Learned estimates of DFT results for materials that may not exist (not first-principles results):

Mg4BeSe5 in R3m by ML-r2SCAN and r2SCAN+rVV10 → static dielectric constant 7
monoclinic GdCOB in #8 by ML-r2SCAN meta-GGA → static dielectric constant 11